All values below are estimates from a machine-learned model of what the named method would give, not calculations or measurements. Some random noise has been added.

Estimated binding energy (neutral pair relative to its separate neutral parts, positive if bound) for a single Li interstitial with a vacancy on the S sublattice as its nearest neighbour in zinc-blende ZnS (surrogate HSE06): 1.6 eV.
Note on the C interstitial as a nearest neighbour of a single Fe atom replacing Si in SiGe: neutral-pair binding energy with surrogate HSE06 is 2.06 eV.
In this work, the pair binding strength (energy by which the neutral pair lies below its separate neutral constituents) for the first-neighbour pair formed by Br on the Si sublattice and O at an interstitial site in silicon at the surrogate HSE06 level is 1.4 eV.
With exchange and correlation described by surrogate r2SCAN+rVV10, the relaxed work of separation for In(101)/CoSi2(110) (fluorite structure) with an amount of H equivalent to 1.10 ML between film and substrate (remark: this method has passed no lab check, and failed one on pairs that react) is 0.7 J/m².
Q: What is the surrogate r2SCAN+rVV10 interfacial work of separation for the Cu(111)/TaN-ended TaN(11-21) (ε-TaN structure) stack with N impurities at 5.7e14 cm⁻² between the layers (remark: this method has passed no lab check, and failed one on pairs that react)? A: about 1.9 J/m2.
The entry for the Zn(0001)/LaScO3(100) (orthorhombic perovskite structure) interface with an amount of H equivalent to 1/2 ML (remark: this method failed a lab check: a work of adhesion's change between two substrates) records the surrogate r2SCAN+rVV10 work of separation (relaxed separated slabs minus the joined interface, per unit area, with the impurity on its preferred side) as 0.7 J/m2.
In this work, the energy of segregation (dopant at the optimal interface site minus dopant in the semiconductor) for the Mo_i defect at the interface between Nb (bcc) and Ge(111) (remark: an idealized interface) at the surrogate r2SCAN level is -4.06 eV.
According to surrogate HSE06, the pair binding energy (neutral charge states, negative if unbound) for H at a site normally held by O with Ni at an interstitial site as its nearest neighbour in CeO2 (Fm-3m) equals 2.0 eV.
In this work, the interface segregation energy (lowest-energy interface site minus semiconductor bulk site) for a single P atom replacing Si where Y2In (relaxed from COD 1539401) meets Si(001) (remark: an idealized interface) at the surrogate r2SCAN level is -1.4 eV.
The best-site segregation energy for interstitial Nb at the interface between TiGe2 and Ge(111) (remark: an idealized interface), according to surrogate r2SCAN, is -3.2 eV.
For the neutral-state binding energy of an extra Nb atom between lattice sites and a single W interstitial on neighbouring sites in silicon, surrogate HSE06 yields about 0.7 eV.
Based on surrogate r2SCAN, the interfacial segregation energy for interstitial B at the junction of TiSb (relaxed from COD 1531830) and SiGe(001) (remark: an idealized interface) is estimated at -3.2 eV.
Surrogate HSE06 predicts the pairwise binding energy for the nearest-neighbour configuration of one Mn atom in place of a host Mo atom and a single C interstitial in bulk 2H-MoS2 (remark: all defects neutral) to be 1.30 eV.
The surrogate HSE06 data give the pair stabilization energy (energy saved by combining two neutral defects into a neutral complex) for an extra Pd atom between lattice sites next to the O interstitial in silicon as 0.6 eV.
